# Neural-network predictions for possibly hypothetical materials (not first-principles results)

ML-r²SCAN with HSE06 band edges gives CuS2 on c-BN(001) (remark: this method failed a lab check) a Schottky barrier to the conduction band of 3.4 eV.
ML-r²SCAN with HSE06 band edges predicts that Y5Ge3/H-terminated diamond (110) (remark: this method failed a lab check) has a Schottky barrier to the conduction band of 4.1 eV.
ML-r²SCAN with HSE06 band edges gives Pd5In3/Ge (001) (remark: this method failed a lab check) a Schottky barrier to the conduction band of 0.6 eV.
ML-r²SCAN with HSE06 band edges predicts that Lu/6H-SiC (000-1) (remark: this method failed a lab check) has a Schottky barrier to the conduction band of 1.6 eV.
ML-r²SCAN with HSE06 band edges predicts that InBi on 6H-SiC(000-1) (remark: this method failed a lab check) has a Schottky barrier to the conduction band of 2.4 eV.
ML-r²SCAN with HSE06 band edges predicts that Hf2Ni/Si (001), with interfacial Pd (remark: this method failed a lab check) has a Schottky barrier to the conduction band of 0.4 eV.
ML-r²SCAN with HSE06 band edges gives IrSn/InGaAs2 (001) (remark: this method failed a lab check) a Schottky barrier to the conduction band of 0.0 eV.
ML-r²SCAN with HSE06 band edges gives ZrRu on Si(111), with segregated Ge (remark: this method failed a lab check) a Schottky barrier to the conduction band of 0.4 eV.
ML-r²SCAN with HSE06 band edges gives TiPt3/Si (001), with interfacial Mg (remark: this method failed a lab check) a Schottky barrier to the conduction band of 0.6 eV.
ML-r²SCAN with HSE06 band edges gives RhSn2 on GaP(001) (remark: this method failed a lab check) a Schottky barrier to the conduction band of 1.3 eV.
ML-r²SCAN with HSE06 band edges gives TaPd3/ZnS (110) (remark: this method failed a lab check) a Schottky barrier to the conduction band of 1.4 eV.
ML-r²SCAN with HSE06 band edges gives TiIr/InGaP2 (110) (remark: this method failed a lab check) a Schottky barrier to the conduction band of 0.7 eV.
ML-r²SCAN with HSE06 band edges gives AuCu3/H-terminated diamond (001) (remark: this method failed a lab check) a Schottky barrier to the conduction band of 4.9 eV.
ML-r²SCAN with HSE06 band edges predicts that CrB/α-Ga2O3 (11-20) (remark: this method failed a lab check) has a Schottky barrier to the conduction band of 0.3 eV.
ML-r²SCAN with HSE06 band edges predicts that V3Pd/AlN (0001) (remark: this method failed a lab check) has a Schottky barrier to the conduction band of 2.6 eV.
ML-r²SCAN with HSE06 band edges predicts that VIr/Si (111) (remark: this method failed a lab check) has a Schottky barrier to the conduction band of 0.6 eV.